Machine-learning estimates, not calculations

At the ML-r2SCAN+rVV10 level, a film of TiB2(10-12) on PdGa(100) shows an interfacial work of separation of 2.89 J/m2. According to ML-r2SCAN+rVV10, a film of Os(0001) on YGe(111) has an interfacial work of separation of 3.2 J/m2. According to ML-r2SCAN+rVV10, a film of VN(100) on Pd4Se(110) has an interfacial work of separation of 2.26 J/m2. According to ML-r2SCAN+rVV10, C2/m AlNbO4(20-1) on P42/mnm TiO2(100) has an interfacial work of separation of 0.67 J/m2. According to ML-r2SCAN+rVV10, a film of CoB(001) on Ti5Al2C3(0001) has an interfacial work of separation of 5.95 J/m2. According to ML-r2SCAN+rVV10, a film of KDyS2(10-14) on BaBiO3(10-1) has an interfacial work of separation of 0.98 J/m2. At the ML-r2SCAN+rVV10 level, a film of Cu2CdSiS4(010) on LaOS(110) shows an interfacial work of separation of 0.77 J/m2. According to ML-r2SCAN+rVV10, a film of LaZn(111) on NbIr3(100) has an interfacial work of separation of 3.96 J/m2. At the ML-r2SCAN+rVV10 level, a film of NbB(111) on PtGe(011) shows an interfacial work of separation of 3.04 J/m2. At the ML-r2SCAN+rVV10 level, a film of Bi2Te3(0001) on KTaO3(110) shows an interfacial work of separation of 0.31 J/m2. According to ML-r2SCAN+rVV10, a film of Cu2CdGeTe4(110) on BaS(100) has an interfacial work of separation of 0.52 J/m2. According to ML-r2SCAN+rVV10, a film of Ta2N(10-10) on BaMg2Sb2(0001) (remark: this method failed a lab check: work of separation) has an interfacial work of separation of 1.97 J/m2. At the ML-r2SCAN+rVV10 level, a film of FeAl6(001) on Ru7B3(0001) shows an interfacial work of separation of 5.19 J/m2. According to ML-r2SCAN+rVV10, Cmcm YGe3(010) on Fm-3m LiF(100) (remark: this method failed a lab check: work of separation) has an interfacial work of separation of 0.79 J/m2. At the ML-r2SCAN+rVV10 level, Fm-3m Co(111) on Fm-3m Tl2PtCl6(111) (remark: this method failed a lab check: work of separation) shows an interfacial work of separation of 1.35 J/m2. According to ML-r2SCAN+rVV10, Pnma Ni2Si(001) on P4/mmm NbIr(101) has an interfacial work of separation of 4.38 J/m2. At the ML-r2SCAN+rVV10 level, a film of Na3AgO2(011) on Sr2TiO4(110) shows an interfacial work of separation of 1.06 J/m2. At the ML-r2SCAN+rVV10 level, Pnma Pt2Ge3(100) on Fm-3m ZrO2(111) (remark: this method failed a lab check: work of separation) shows an interfacial work of separation of 0.97 J/m2. At the ML-r2SCAN+rVV10 level, Pm-3n Mo3Ge(100) on Fm-3m TiN(100) shows an interfacial work of separation of 2.33 J/m2. According to ML-r2SCAN+rVV10, a film of LaCuO2(01-12) on ZnTe(100) has an interfacial work of separation of 0.8 J/m2. According to ML-r2SCAN+rVV10, F-43m ZnS(100) on I4/mcm Ba3TiS5(001) has an interfacial work of separation of 0.85 J/m2. According to ML-r2SCAN+rVV10, a film of Be(0001) on PdGe(101) has an interfacial work of separation of 2.51 J/m2. At the ML-r2SCAN+rVV10 level, a film of ZrTe5(010) on Ir(111) shows an interfacial work of separation of 1.32 J/m2. At the ML-r2SCAN+rVV10 level, a film of IrSi(011) on LaCu2(0001) shows an interfacial work of separation of 2.9 J/m2. At the ML-r2SCAN+rVV10 level, a film of CaCl2(010) on AgCoO2(10-10) shows an interfacial work of separation of 0.81 J/m2. At the ML-r2SCAN+rVV10 level, Fm-3m YH2(111) on Pm-3m BaMoO3(111) shows an interfacial work of separation of 1.62 J/m2. At the ML-r2SCAN+rVV10 level, a film of ZrSiS(001) on Ag(111) shows an interfacial work of separation of 0.91 J/m2. According to ML-r2SCAN+rVV10, a film of Cu(100) on Ti5Te4(100) has an interfacial work of separation of 1.01 J/m2. According to ML-r2SCAN+rVV10, Fm-3m Au(100) on I-4 Ni3P(110) has an interfacial work of separation of 2.58 J/m2. According to ML-r2SCAN+rVV10, the Sr(001)–rutile-type GeO2(101) interface (remark: this method failed a lab check: a work of adhesion's change between two substrates) has an interfacial work of separation of 3.25 J/m2. At the ML-r2SCAN+rVV10 level, a film of MoSi2(101) on YF3(010) (remark: this method failed a lab check: work of separation) shows an interfacial work of separation of 0.33 J/m2. At the ML-r2SCAN+rVV10 level, a film of GaSb(110) on Lu2WO6(001) shows an interfacial work of separation of 0.7 J/m2.